Estimates, from a fitted model

Each compound, then its ML-estimated band-gap energy [eV]
P21/c NaMnHCrS5: 1.24
magnesium zinc oxide (Mg$_{0.52}$Zn$_{0.48}$O) (No. 186): 4.48
potassium sodium oxide (K$_{1.88}$Na$_{0.12}$O): 2.99
Cs2SnI5.54Br0.46: 1.25
Al2InP3: 2.37
lithium tantalum oxide (Li$_2$Ta$_4$O$_{11}$) (No. 167): 4.31
GeSb$_2$: 0.44
I$_2$HC$_5$O$_4$: 2.48